Q: What does ML-r2SCAN+rVV10 with HSE06 band edges give for F_Te in rhombohedral HgGa4Sb4Te (#160) (at the defect's most favorable μ limit) (remark: further charges may be stable)?
A: The formation energy with Fermi level in mid gap is 1.1 eV.

Q: What does ML-r2SCAN with HSE06 band edges give for N_Se in orthorhombic Cu2MnGeSe2S2 (#31) (at the defect's most favorable μ limit) (remark: further charges may be stable)?
A: The formation energy with Fermi level in mid gap is 2.3 eV.